{"formula": "Ni4GaPt4", "sg": "I4/mmm", "xc": "ML-r²SCAN", "plasma frequency [eV]": 5.20}
{"formula": "V₅Ru₆Pd", "sg": "Immm, No. 71", "xc": "ML-r²SCAN, from the Fermi surface", "mean plasma frequency [eV]": 2.91}
{"formula": "CrPd₁₂Cu₃", "sg": "P4/mmm, No. 123", "xc": "ML-r²SCAN", "plasma frequency [eV]": 4.26}
{"formula": "Al₄ZnFeRu₂Pt", "sg": "Cmmm, No. 65", "xc": "ML-r²SCAN", "plasma frequency [eV]": 3.43}
{"formula": "CuFe2S4", "sg": "Fd-3m", "xc": "ML-r²SCAN, from the Fermi surface", "mean plasma frequency [eV]": 1.90}
{"formula": "SrAu₁₀Mg₂", "sg": "Fmmm, No. 69", "xc": "ML-r²SCAN", "plasma frequency [eV]": 5.08}
{"formula": "Sc5As4Te", "sg": "R-3m", "xc": "ML-r²SCAN", "plasma frequency [eV]": 2.98}
{"formula": "HfAu₄Al₃", "sg": "R-3m, No. 166", "xc": "ML-r²SCAN", "plasma frequency [eV]": 5.08}